Surrogate-model predictions

We ran ML-hybrid DFT (HSE06) on a Zn_Al-Be_i pair in wurtzite AlN and found that its pair binding energy for neutral pair from neutral constituents (positive means attraction) is 3.37 eV.
When a F_O-Fe_i pair in alpha-quartz SiO2 [P3221] is calculated with surrogate hybrid DFT (HSE06), the pair binding energy for F_O^+ + Fe_i^0 → (F_O-Fe_i)^+ (positive means attraction) is 1.12 eV.